Rough figures, taken from calculations and perturbed at random

Crystal & Space group & System & Theory & Remark & Result \\
\hline
hexagonal La2O3 & - & O at an interstitial site next to the O_i defect & approximate HSE06 & - & transition level for +2/0 relative to the VBM 1.06 eV \\
hafnon (HfSiO4) & - & F on O's site next to a vacancy of Si & approximate HSE06 & F_O–v_Si(+1) can rearrange into a lower defect; the host may rearrange around F_O–v_Si(+1); the host may rearrange around F_O–v_Si(0); F_O–v_Si can rearrange into a lower defect & transition level for +1/0 relative to the VBM 1.46 eV \\
β-Ga2O3 & C2/m & O vacancy paired with substitutional Sn on the Ga site at nearest-neighbour distance & approximate HSE06 & Sn_Ga–v_O(+3) has rearranged away from the named sites & thermodynamic charge transition level (+3/+1) from the valence band 2.34 eV \\
C-type Y2O3 & - & vacancy of O next to interstitial H & approximate HSE06 & the atom fills the vacancy & energy of the +3/+1 transition above the valence band top 1.93 eV \\